A fitted model's guesses for known or invented materials (not calculations)

Rb5Ba5Ag5S6O4 (Cmme) was studied in ML-r2SCAN, where its mh equals 1.88 m_e. orthorhombic InAg2SbOsO10 (Ibca) was studied in ML-r2SCAN+rVV10, where its mh equals 3.02 m_e. Within ML-r2SCAN+rVV10, monoclinic Tl2AlYS4 (P2/m) is found to have a mh of 0.42 m_e. Within ML-r2SCAN, rhombohedral CsRb(BH4)2 (R-3m) is found to have a mh of 4.5 m_e. monoclinic Ba3PoSb2P8O30 (P2_1/c) was studied in ML-r2SCAN, where its mh equals 14.4 m_e. Within ML-r2SCAN, monoclinic CsH2PO4·H2O (P2_1/c) is found to have a mh of 22.6 m_e. triclinic C12H16N2O12 (P-1) was studied in ML-r2SCAN+rVV10, where its mh equals 10.7 m_e. Within ML-r2SCAN+rVV10, monoclinic C10H12Br4Fe2Pb (C2/m) is found to have a mh of 22.4 m_e. tetragonal LaCu2O4 (I4_1/a) was studied in ML-r2SCAN, where its mh equals 7.6 m_e. Within ML-r2SCAN, triclinic La5Y11O24 (P1) is found to have a mh of 6.5 m_e. Within ML-r2SCAN+U, RbBe2CrF8 (R-3) is found to have a mh of 30.0 m_e. tetragonal C10H6Ga4Cl2CoN2 (P-4b2) was studied in ML-r2SCAN+rVV10, where its mh equals 5.7 m_e. triclinic TbAg3MoO4F10 (P-1) was studied in ML-r2SCAN, where its mh equals 8.8 m_e. Within ML-r2SCAN+U, triclinic CoSn2V3(PO4)6 (P1) is found to have a mh of 17.3 m_e. monoclinic BaSe4O9 (C2/c) was studied in ML-r2SCAN, averaged at 300 K, over all directions, where its mean hole effective mass mh* equals 4.6 m_e. Within ML-r2SCAN, rhombohedral K4Ac2MgP4 (R-3m) is found to have a mh of 1.58 m_e. Within ML-r2SCAN+rVV10, averaged at 300 K, trigonal KCdAsBr6 (P312) is found to have a mean hole effective mass mh* of 7.9 m_e. Within ML-r2SCAN+rVV10, RbKNa2Br4 (P2/m) is found to have a mh of 2.87 m_e. Within ML-r2SCAN, tetragonal CaCdZrTiO6 (P4_2) is found to have a mh of 3.08 m_e. triclinic AlSeO5 (P-1) was studied in ML-r2SCAN, where its mh equals 7.3 m_e. Within ML-r2SCAN, NaPaSb2O6 (R-3) is found to have a mh of 2.20 m_e. Within ML-r2SCAN, Ca5(PO4)3F (P63/m) is found to have a mh of 9.0 m_e. Within ML-r2SCAN+rVV10, Ag2CdGeTe4 (I-4) is found to have a mh of 0.45 m_e. triclinic Tl4TiSnO6 (P-1) was studied in ML-r2SCAN+U, where its mh equals 1.28 m_e.